Machine-learning estimates, not calculations

| compound | symmetry | case | theory | result |
|---|---|---|---|---|
| SiC | F-43m | Mg migration by the interstitial mechanism, 3C, charge 0 | surrogate r2SCAN | migration barrier 1.8 eV |
| SiO2 | P3221 | P migration by the vacancy mechanism, α-quartz, on O's site, paired with a vacancy of O, charge +1 | ML-estimated HSE06 | migration barrier 4.01 eV |
| Y2O3 | Ia-3 | W migration by the interstitial mechanism, bixbyite, charge +1 | ML-estimated HSE06 | activation energy for migration 2.03 eV |
| ZnO | P63mc | +1 state of interstitial Co atoms, wurtzite | ML-HSE06 | migration energy 0.69 eV |
| Ge | Fd-3m | migration of interstitial Co, diamond-cubic, charge 0 | ML-r2SCAN | hopping barrier for long-range diffusion 0.13 eV |
| In2O3 | Ia-3 | interstitial Re atoms in charge state +3, bixbyite | surrogate r2SCAN | migration barrier 1.76 eV |
| BAs | - | -3 state of La on the B site paired with a B vacancy, zinc-blende | ML-estimated r2SCAN | migration barrier 3.94 eV |
| GaSb | F-43m | vacancy-mediated B_Ga (V_Ga partner) in charge state -1, zinc-blende | ML-r2SCAN | kinetic barrier to long-range diffusion 2 eV |
| TiO2 | I41/amd | Pd migration by the interstitial mechanism, anatase, charge +3 | surrogate r2SCAN | rate-limiting migration barrier 1.18 eV |
| rhombohedral LiTaO3 | - | W interstitial in charge state +4 | surrogate r2SCAN | long-range migration barrier 2.91 eV |
| ZnSe | - | W on interstitial sites carrying total charge +2, zinc-blende | ML-estimated r2SCAN | migration barrier 1.18 eV |
| Si | - | +2 state of the interstitial Pd atom, diamond-cubic | ML-HSE06 | migration energy 0.78 eV |
| HfO2 | Pca21 | -5 state of In_Hf + V_Hf complex, polar orthorhombic | surrogate HSE06 | activation energy for migration 2.38 eV |
| CdTe | F-43m | F hopping via vacancies, zinc-blende, on Te's site, paired with a vacancy of Te, charge +3 | surrogate r2SCAN | energy barrier for diffusion (excluding formation) 1.1 eV |
| ZrSiO4 | I41/amd | interstitial As diffusion, zircon-type, charge +5 | ML-estimated r2SCAN | long-range migration barrier 1.5 eV |
| GaP | - | +2 state of interstitially diffusing W, zinc-blende | ML-r2SCAN | migration barrier 1.48 eV |
| AlN | P63mc | interstitially diffusing Y carrying total charge +3, wurtzite | ML-estimated r2SCAN | energy barrier for diffusion (excluding formation) 1.61 eV |
| CaF2 | Fm-3m | vacancy-mediated Zr diffusion, fluorite-type, on Ca's site, paired with a vacancy of Ca, charge -2 | ML-HSE06 | migration enthalpy 2.56 eV |
| zinc-blende InP | - | S interstitial, q = -2 | ML-estimated r2SCAN | kinetic barrier to long-range diffusion 1.15 eV |
| ZrO2 | - | Co atom at an interstitial site carrying total charge 0, monoclinic | estimated HSE06 | migration barrier 2.04 eV |
| fcc copper | - | vacancy-mediated vanadium diffusion on the Cu sublattice | ML-predicted r²SCAN | migration barrier 0.76 eV |
| ZnTe | F-43m | +1 state of interstitial N, zinc-blende | surrogate HSE06 | migration enthalpy 0.92 eV |
| YF3 | Pnma | Sn interstitial in the 0 charge state, orthorhombic | ML-HSE06 | energy barrier for diffusion (excluding formation) 0.7 eV |
| diamond | - | interstitially diffusing I, q = +1 | ML-estimated HSE06 | hopping barrier for long-range diffusion 5.59 eV |
| Sc2O3 | Ia-3 | W migration by the interstitial mechanism, bixbyite, charge +3 | ML-estimated r2SCAN | energy barrier for diffusion (excluding formation) 2.33 eV |
| TaN | P-6m2 | vacancy-mediated Si diffusion, WC-type, on N's site, paired with a vacancy of N | ML-predicted r2SCAN | kinetic barrier to long-range diffusion 5.17 eV |
| Au | Fm-3m | rhenium hopping via vacancies, fcc, on Au's site, paired with a vacancy of Au | estimated r2SCAN | migration enthalpy 1.37 eV |
| BN | P63/mmc | -2 state of the Ge interstitial, hexagonal | estimated r2SCAN | migration barrier 0.6 eV |
| TaC | - | Pd_C + V_C complex, rock-salt | ML-r2SCAN | energy barrier for diffusion (excluding formation) 3.94 eV |
| rutile GeO2 | - | Co atom at an interstitial site carrying total charge 0 | estimated r2SCAN | rate-limiting migration barrier 0.28 eV |
| SnO2 | P42/mnm | interstitial Ti diffusion, rutile, charge +1 | ML-predicted r2SCAN | energy barrier for diffusion (excluding formation) 0.77 eV |
| Al2O3 | - | Na_Al–V_Al pair [-5], θ-phase | ML-estimated r2SCAN | diffusion barrier 2.64 eV |